Estimates from a network trained on simulations for real and hypothetical materials:

KBaMoRuO<sub>6</sub> [P321, #150] by ML-r2SCAN+U and HSE06 -> static dielectric constant 22.8
GaP/GaAs<sub>0.5625</sub>P<sub>0.4375</sub> grown on GaP(110) by ML-HSE06 + spin-orbit coupling (remark: this method failed a lab check) -> electron barrier from the first layer into the second -0.13 eV
HfO<sub>2</sub>(−111) (baddeleyite type)–Co(0001) interface by ML-r2SCAN+rVV10 (remark: this method failed a lab check) -> work of separation 1.39 J/m²
Si<sub>0.625</sub>Ge<sub>0.375</sub>/Si<sub>0.5</sub>Ge<sub>0.5</sub> grown on GaAs(001) by ML-HSE06 + spin-orbit coupling (remark: this method failed a lab check) -> hole barrier from the first layer into the second -0.06 eV
Fr2Pd3GeSe6 [I-42m] by ML-HSE -> predicted band gap 1.89 eV
Y3Ag2In4 [C2/m] by ML-r²SCAN -> plasma frequency 3.44 eV
amorphous Si<sub>0.28</sub>As<sub>0.12</sub>Sb<sub>0.09</sub>Se<sub>0.51</sub> by ML-r2SCAN+rVV10 (remark: a learned potential made the glass) -> Young's modulus 18.1 GPa
BaTiO<sub>3</sub>/KSbO<sub>3</sub> grown on KTa<sub>0.5</sub>Sb<sub>0.5</sub>O<sub>3</sub>(001) by an ML model of a dielectric-dependent hybrid + spin-orbit coupling (remark: this method failed a lab check) -> electron barrier from the first layer into the second -2.23 eV
amorphous Si<sub>0.1</sub>Sb<sub>0.14</sub>Te<sub>0.69</sub>S<sub>0.07</sub> by ML-r2SCAN+D3 (remark: a learned potential made the glass) -> predicted gap without tail states 1.04 eV
ordered Cd<sub>0.5</sub>Hg<sub>0.5</sub>S [Pca2<sub>1</sub>, #29] by ML-r2SCAN+rVV10 -> formation energy -0.47 eV per atom
Ba2TlAgAs2S8 [P-4m2] by ML-r²SCAN -> electronic permittivity by r2SCAN 5.69
Ti5Mn4Ru [P4/mmm] by ML-r²SCAN -> formation energy -0.26 eV per atom
SrCoAuIn [P4/nmm, #129] by ML-r²SCAN -> plasma frequency 3.68 eV
amorphous Nb<sub>0.41</sub>Zr<sub>0.22</sub>Hf<sub>0.21</sub>Si<sub>0.16</sub>O<sub>2.205</sub> by ML-r2SCAN with HSE06's shift (remark: a learned potential made the glass; this method failed a lab check) -> predicted Tauc gap 4.42 eV
β-Al<sub>0.25</sub>In<sub>0.25</sub>Ga<sub>1.5</sub>O<sub>3</sub>/β-Al<sub>0.75</sub>Ga<sub>1.25</sub>O<sub>3</sub> grown on β-Al<sub>0.25</sub>Ga<sub>1.75</sub>O<sub>3</sub>(010) by an ML model of a dielectric-dependent hybrid + spin-orbit coupling (remark: this method failed a lab check) -> hole barrier from the first layer into the second 0.00 eV
SrCa3N2Br2 [Pm] by ML-r²SCAN -> mean electron effective mass 0.56 electron masses
Fr<sub>2</sub>TaI<sub>6</sub> [I4/mmm, #139] by ML-r²SCAN -> formation energy -1.12 eV per atom
K<sub>3</sub>Rb<sub>3</sub>Y<sub>4</sub>As<sub>6</sub>O<sub>24</sub> [C2/c, #15] by ML-r²SCAN -> static dielectric constant 10.3
amorphous As13Ge7Se80 by ML-r2SCAN+rVV10 (remark: a learned potential made the glass) -> density 4.25 g/cm³
La0.5Bi0.5Ga0.75Sc0.25O3/Ba0.5Sr0.5Hf0.25Ti0.75O3 on KTa0.25Nb0.75O3(001) by an ML model of a dielectric-dependent hybrid + spin-orbit coupling (remark: this method failed a lab check) -> electron barrier from the first layer into the second -1.17 eV
RhPtSn<sub>4</sub>(103) surface [P4/mmm, #123] by ML-r²SCAN -> surface energy 0.76 J/m²
amorphous lanthanum silicon titanium oxynitride (Si/(La+Si+Ti) = 0.39, Ti/(La+Si+Ti) = 0.16, N/(N+O) = 0.2) by ML-HSE (remark: a learned potential made the glass) -> predicted gap with tail states 3.86 eV
PtScSi(100) surface [F-43m, #216] by ML-GGA-PBEsol -> surface energy 1.50 J/m²
β-Ga<sub>2</sub>O<sub>3</sub>(001)–PtSb interface by ML-r²SCAN -> interface energy 1.45 J/m²